- InS (R3m), H(i) defect: an ML model of the study of a defect (r2SCAN+rVV10, against HSE06's band edges) (remark: further charges may be stable) formation energy of the defect with the Fermi level at mid-gap, under growth conditions that favour it 1.47 eV
- Lu(IO3)3 (P21/c), v(O) defect: ML-r2SCAN with HSE06 band edges (remark: further charges may be stable) donor level (1+/0) above E_v 2.10 eV
- interface of AlGaSb (Al content 68.75%) with In0.5625Al0.0625Ga0.375As0.5Sb0.5, strained to InP (001): ML-HSE06 with spin–orbit coupling (remark: this method failed a lab check) conduction band offset of the second layer with respect to the first layer -0.58 eV
- ZrPt2Ga2 (I4/mmm), (101) face: ML-DFT (r2SCAN) WF 4.23 eV
- Al0.125Ga0.875As/GaAs0.75P0.25 on GaAs(001): ML-HSE06 with spin–orbit coupling (remark: this method failed a lab check) conduction band offset of the second layer with respect to the first layer 0.06 eV
- NdHfSi (P4/nmm): ML-DFT (PBEsol) (remark: 4f levels left out) predicted band gap 0.00 eV
- Ag2CdSnSe2S2 (Pc): ML-r2SCAN+rVV10 bulk modulus B_0 53 GPa
- Ni(001)/NbB(010) (CrB structure): ML-r2SCAN+rVV10 (remark: this method failed a lab check) work of separation W_sep 4.85 J/m²
- NaBO2 (R-3c), Li(B) defect: an ML model of the study of a defect (r2SCAN, against HSE06's band edges, with one trapped carrier's self-interaction removed) (remark: further charges may be stable) formation energy of the defect with the Fermi level at mid-gap, under growth conditions that favour it 1.73 eV
- non-crystalline O0.58H0.42 (1.997 g/cc): ML-r2SCAN+rVV10 (remark: a learned potential made the glass) E_form -0.99 eV per atom
- non-crystalline Al0.49Na0.36B0.15O1.14: ML-r2SCAN+rVV10 (remark: a learned potential made the glass) E_form -2.81 eV per atom
- Ca4PdGa (C2/c), (201) face: ML-DFT (r2SCAN) surface energy σ 0.63 J/m²
- KSc3Se4 (P63/mmc): ML-DFT (r2SCAN) average linear thermal expansivity at T = 300 K 15.8 10⁻⁶/K
- In0.5Ga0.5As/Al0.75Ga0.25As0.6875Sb0.3125 on GaAs(001): ML-HSE06 with spin–orbit coupling (remark: this method failed a lab check) conduction band offset of the second layer with respect to the first layer 0.55 eV
- ZnAl2Te3Se (P1): ML-r2SCAN and r2SCAN+rVV10 total (electronic + ionic) dielectric constant 9.4
- amorphous Si38Y29La24Zr9 oxide: ML-r2SCAN+rVV10 (remark: a learned potential made the glass) E_form -3.52 eV per atom